| Compound | Symmetry | System | Method | Result |
|---|---|---|---|---|
| K3OI(110) (Pm-3m)/InSbS3(001) (Pnma) heterostructure | - | - | ML-r2SCAN+rVV10 with HSE06 band edges | valence offset (film less substrate) 1.7 eV |
| monoclinic BiCuMgS3 | P2_1/m | (001) slab, from the bulk band edges | ML-HSE06 | ionization potential 5.5 eV |